Surrogate-model predictions for real and hypothetical materials:

- Cd₃Bi/ZrO₂ interface: ML-r²SCAN (remark: a learned potential made the glass; this method failed a lab check) effective work function 4.01 eV
- La₃Ru₇ [Pnma], (130)-oriented surface: ML-r²SCAN work function φ 3.08 eV
- Se₄₂Sb₃₄Ta₂₄ glass: ML-r²SCAN+rVV10 (remark: a learned potential made the glass) mass density 7.09 g/cm3
- MgMo2N4H2 [P-3m1]: ML-r²SCAN+rVV10 enthalpy of formation -0.75 eV atom⁻¹
- LaY(BO3)2 [P-1]: ML-r²SCAN bulk modulus B_0 128 GPa
- Ti₃CuN₂ [P6₃/mmc], neutral Cu vacancy defect (v_Cu), Cu-rich: ML-r²SCAN E_f 0.97 eV
- Zr₅V₃N₂ [R3̄m]: ML-r²SCAN, quasi-harmonic to first order r2SCAN-calculated average linear thermal expansivity at T = 300 K 7.1 ×10⁻⁶ K⁻¹
- Ba2SmInTe5 [P-1]: ML-r²SCAN+rVV10 (remark: 4f levels left out) predicted E_g 1.23 eV
- hexagonal AlN(101̄0)/t-HfO₂(001) heterojunction, lattice match 2: ML-r²SCAN+rVV10 with HSE06 band edges band offset VBM(AlN) − VBM(HfO₂) 1.89 eV
- Tl₃Rh₂O₅(OH)₅ [Pnma], (010)-oriented surface: ML-r²SCAN+rVV10 surface energy per unit area 0.87 J/m^2
- LaY₂Mg₂ [I4/mmm], (101)-oriented surface: ML-r²SCAN work function φ 3.07 eV
- SiO₂(110) (rutile type) with a Ca(001) overlayer: ML-r²SCAN+rVV10 (remark: this method failed a lab check) interfacial work of separation 1.91 J/m^2
- tetragonal YSi₂(001)/ilmenite-type CaSnO₃(011̄2) stack: ML-r²SCAN+rVV10 with HSE06 band edges (remark: this method failed a lab check) electron injection barrier 0.76 eV
- Ca2BeP2 [Cmc21], (150) surface: ML-r²SCAN surface energy per unit area 0.84 J/m^2
- CaMn₂AsO₄ [C2]: ML-r²SCAN+U and HSE06 static dielectric constant κ 14.0
- solid solution of magnesium in titanium at a temperature of 600 K: ML-r²SCAN segregation free energy at grain boundaries (ΔF_seg) -0.17 eV
- Ba₂ZrHfO₆ [Fm3̄m], Ba vacancy (v_Ba) diffusion, ion charge: 2, path: the easiest: ML-HSE06 on a learned potential's paths migration barrier E_m 4.24 eV
- Dy2O2(SO4) [C2/c]: ML-HSE06 optical dielectric constant 3.39
- Ag₂AuF [R3m]: ML-r²SCAN ω_p 5.54 eV
- CuSi₇O₁₆ [C2]: ML-r²SCAN shear elastic modulus 33.2 GPa
- CaAlSiS₄(SH) [P2₁2₁2₁]: ML-HSE06 optical dielectric constant 4.63
- Nd2GaSi [Amm2]: ML-r²SCAN shear elastic modulus 50 GPa
- La₂RuPt₃P₄ [P4̄m2]: ML-r²SCAN shear elastic modulus 65 GPa
- ZnLaAlAs2Se [Cm]: ML-HSE06 enthalpy of formation -1.06 eV atom⁻¹